ML-r²SCAN gives the NbIr₃/α-Ga₂O₃ (0001) metal-semiconductor junction an interface energy of 2.0 J/m².
ML-r²SCAN gives a neutral vacancy on the oxygen sublattice in rhombohedral manganese indium hafnium oxide (MnIn₃₀HfO₄₈) [R3̄, #148] (O-rich conditions) a formation enthalpy of 3.7 eV.
ML-r²SCAN predicts that a (001) slab of tetragonal NdAl₂Pt₂ intermetallic [I4/mmm, #139] has an E_ad of O using r²SCAN of -2.4 eV.
ML-r²SCAN predicts that rhombohedral K₂Ge(OH)₆ [R3̄, #148] (at a temperature of 300 K) has a phonon thermal conductivity of the isotopically pure crystal of 2.7 W/(m·K).
ML-r2SCAN with HSE06's shift predicts that a-Ga₆Te₈₅Se₉ (remark: a learned potential made the glass; this method failed a lab check) has an estimated Tauc band gap of 0.5 eV.
ML-r2SCAN+rVV10 gives orthorhombic ruthenium tungsten oxide (RuWO₅) [Pmn2₁, #31] a ΔE_f of -1.8 eV atom⁻¹.
ML-r²SCAN predicts that amorphous Ta77Zn9Ba9Hf5 oxide (remark: a learned potential made the glass) has a static relative permittivity ε_r of 18.
ML-r²SCAN predicts that the (101) surface of Mg23SnSb16 [P1] has a surface formation energy of 0.4 J/m².
ML-r²SCAN gives monoclinic Ta₃Au₃Ga₂ intermetallic [C2/m, #12] a bulk modulus of 170 GPa.
ML-r²SCAN predicts that C6H4ClNO3 [P21/c] has a modulus of rigidity (G) of 6 GPa.
ML-r2SCAN with HSE06 band edges gives an aluminum atom occupying a zinc lattice site in monoclinic Zn₃SeS₂ [Cc, #9] (under the most favorable growth conditions for the defect) (remark: further charges may be stable) an E_form (E_F at midgap) of -0.2 eV.
ML-r²SCAN predicts that cubic aluminium carbide (100) [I4̄3d, #220] has a surface formation energy of 2.3 J/m².
ML-r²SCAN gives a dilute Mn impurity in body-centered cubic metallic rhodium a solution enthalpy referenced to the pure solute element of -1.0 eV.
ML-r2SCAN+U predicts that cubic molybdenum trisulphide [I23, #197] has a ΔE_f of -0.6 eV atom⁻¹.
ML-r²SCAN predicts that a-Ge₂₇Te₆₁Se₁₂ (remark: a learned potential made the glass) has a static relative permittivity ε_r of 23.
ML-r2SCAN with HSE06's shift predicts that a-Ca₂₃Sb₂₂S₅₅ (remark: a learned potential made the glass; this method failed a lab check) has an estimated Tauc band gap of 2.1 eV.
ML-HSE06 gives a cobalt atom occupying a phosphorus lattice site in monoclinic LaSiP₃ [P2₁/c, #14] (remark: further charges may be stable) a (1-/0) thermodynamic transition level above the valence band edge of 0.7 eV.
ML-r²SCAN predicts that monoclinic La₈Mg₂In intermetallic [C2/m, #12] has a ΔE_f of -0.1 eV atom⁻¹.
ML-r²SCAN gives La2RuIn6 [Fm-3m] an estimated E_g of 0.0 eV.
ML-r2SCAN+rVV10 predicts that orthorhombic ordered Ba₂Sr₂Cd₁.₅Hg₁.₅Bi₂S₁₀ [Cmc2₁, #36] has a hole mass of 1.4 m_0.
ML-r²SCAN gives amorphous Mg91Ba9 oxide (remark: a learned potential made the glass) a static relative permittivity ε_r of 11.
ML-r²SCAN gives hexagonal Y₄In₃SnGe₂Pd₂ [P6̄2m, #189] a modulus of rigidity (G) of 43 GPa.
ML-r²SCAN predicts that monoclinic CsInTeO₄BrCl [C2/m, #12] (temperature: 300) has a direction-averaged phonon thermal conductivity of the isotopically pure crystal at 300 K from the Boltzmann transport equation with r2SCAN of 0.7 W/(m·K).
ML-r²SCAN gives cubic platinum tin boride (Pt₆Sn₂B) [Fm3̄m, #225] a ΔE_f of -0.3 eV atom⁻¹.
ML-r²SCAN predicts that the (001) surface of GdNb3O9 [P21/m] (from the bulk band edges) has an ionization potential (IP) of 7.1 eV.
ML-r²SCAN predicts that rhombohedral scandium vanadium iron telluride (Sc₃VFe₇Te) [R3̄m, #166] has an estimated E_g of 0.0 eV.
an ML model of the study of adsorption in HSE06+D4 (starting from r2SCAN's structures) gives the (211) surface of ZnAl6Si2 [P-1] an E_ads of CO (HSE06+D4) of -0.8 eV.
ML-r²SCAN predicts that a-(TiO₂)₀.₅₇₅(TeO₂)₀.₃₂(Bi₂O₃)₀.₀₈₃(Ta₂O₅)₀.₀₂₂ (remark: a learned potential made the glass) has a static relative permittivity ε_r of 27.
ML-GGA-PBEsol predicts that tetragonal MgSr₂Si₂C [P4/mmm, #123] has an electrical resistivity at 300 K of 43 uOhm cm.
ML-r²SCAN predicts that the CaPb₃/InGaAs₂ (001) metal-semiconductor junction has an interface energy of -0.1 J/m².
ML-r2SCAN+rVV10 with HSE06 band edges gives the Pt (001)/lithiophosphate-structured Li₃PO₄ (110) interface an electron barrier height of 5.2 eV.
ML-r²SCAN gives a-Si₀.₈₃W₀.₁₇O₁.₇₄₄N₀.₂₈₄ (remark: a learned potential made the glass) a ΔE_form of -2.5 eV atom⁻¹.